Calculated results with some random noise added

approximate hybrid DFT (HSE06) gives the complex formed by silicon incorporated on the indium sublattice and a vacant indium site in CuAu-I ordered In0.5Ga0.5As (#115) (an ordered alloy) (remark: v_In can rearrange into a lower defect) a binding energy (p-type limit, E_F = E_v, energy cost of separating the pair) of 0.33 eV. approximate hybrid DFT (HSE06) gives Si on Al's site next to a vacancy of O in alpha-Al2O3 (R-3c) (remark: Si_Al–v_O can rearrange into a lower defect) a binding energy (p-type limit, E_F = E_v, energy cost of separating the pair) of -0.68 eV. approximate hybrid DFT (HSE06) gives the complex formed by tungsten incorporated on the hafnium sublattice and a hydrogen interstitial in ordered Hf0.5Zr0.5O2 (#7) (an ordered alloy) (remark: some electrons of W_Hf–H_i(-5) may be the host's own; W_Hf–H_i(-5) may not be converged; the host may rearrange around W_Hf–H_i(-5); some electrons of W_Hf(-4) may be the host's own) a binding energy ((W_Hf–H_i)[5-] from W_Hf[4-] + H_i[-], energy cost of separating the pair) of 0.51 eV. approximate hybrid DFT (HSE06) predicts that the complex formed by arsenic incorporated on the nitrogen sublattice and iron incorporated on the gallium sublattice in wurtzite gallium mononitride (#186) has a binding energy (neutral pair from neutral constituents, energy cost of separating the pair) of 0.03 eV.